Approximate values from a learned model for possibly hypothetical materials:

trigonal TbAlTeO6 (space group P-31c) was studied in ML-r2SCAN meta-GGA, where its first-moment Debye temperature equals 799 K.
Within ML-r2SCAN meta-GGA, monoclinic GaYGe2O7 (space group C2) is found to have a first-moment Debye temperature of 753 K.
Within ML-r2SCAN meta-GGA, tetragonal SrNi2Sn2O7 (space group I4/mmm) is found to have a first-moment Debye temperature of 626 K.
Within ML-r²SCAN+rVV10, tetragonal Tl2InAlP4 (space group I-4) is found to have a first-moment Debye temperature of 412 K.
Within ML-r2SCAN meta-GGA, monoclinic CeMg4CuPdAu4 (space group C2/m) is found to have a first-moment Debye temperature of 264 K.
orthorhombic Zn2Ga2O5 (space group Cmme) was studied in ML-r2SCAN meta-GGA, where its first-moment Debye temperature equals 660 K.
tetragonal CaMg2V2O8 (space group I4_1/acd) was studied in ML-r2SCAN meta-GGA, where its first-moment Debye temperature equals 781 K.
Within ML-r2SCAN meta-GGA, ScTi6Cu6Ni8P11 (space group C2/m) is found to have a first-moment Debye temperature of 457 K.
tetragonal Ba4Pd2O (space group I4mm) was studied in ML-r²SCAN+rVV10, where its first-moment Debye temperature equals 180 K.
Within ML-r²SCAN+U, double perovskite Y2CoMnO6 is found to have a first-moment Debye temperature of 673 K.
orthorhombic LiBaF3 (space group Pnma) was studied in ML-r2SCAN meta-GGA, where its first-moment Debye temperature equals 457 K.
Within ML-r2SCAN meta-GGA, monoclinic AlSeS (space group C2/m) is found to have a first-moment Debye temperature of 447 K.
Within ML-r2SCAN meta-GGA, Sr3CaF8 (space group I4/mmm) is found to have a first-moment Debye temperature of 431 K.
orthorhombic LiMnVO4 (space group Pnma) was studied in ML-r²SCAN+U, where its first-moment Debye temperature equals 708 K.
Within ML-r2SCAN meta-GGA, monoclinic Ba3Y3Ge4Rh10 (space group P2/m) is found to have a first-moment Debye temperature of 259 K.
Within ML-r2SCAN meta-GGA, rhombohedral Y2(CO2)3 (space group R3) is found to have a first-moment Debye temperature of 1038 K.